{"compound": "barium gallium bismuth arsenide Ba19Ga6Bi8As12", "space_group": "C2/c, No. 15", "system": "Mg_Ga", "method": "ML-HSE06", "remark": "further charges may be stable", "trap level E_t − E_v (0/−) [eV]": 0.06}
{"compound": "Hf4Ge2O", "space_group": "I4/mmm, No. 139", "method": "ML-r2SCAN", "modulus of rigidity [GPa]": 63}